# Estimates from a network trained on simulations for real and hypothetical materials (not first-principles results)

formula; method; remark; interface separation energy [J/m²]
cubic K(110)/tetragonal MgF2(100) junction; ML-r2SCAN+rVV10; this method failed a lab check; 0.3
tetragonal Ba4Sb2O(101)/6H SiC(10-10) junction; ML-r2SCAN+rVV10; this method failed a lab check; 2.0
rhombohedral CaCN2(01-12)/cubic Si(100) junction; ML-r2SCAN+rVV10; this method failed a lab check; 0.9
rhombohedral GeTe(11-20)/hexagonal AgAlO2(10-10) junction; ML-r2SCAN+rVV10; this method failed a lab check; 0.6
cubic MgPd(110)/orthorhombic PbO(100) junction; ML-r2SCAN+rVV10; this method failed a lab check; 0.6
cubic PdGa(100)/orthorhombic LaFeO3(100) junction; ML-r2SCAN+rVV10; this method failed a lab check; 1.2
cubic ZrMo2(110)/tetragonal NbP(101) junction; ML-r2SCAN+rVV10; this method failed a lab check; 4.5
P63/mmc PtSb(10-11) on R-3m LaCuO2(01-12); ML-r2SCAN+rVV10; this method failed a lab check; 1.0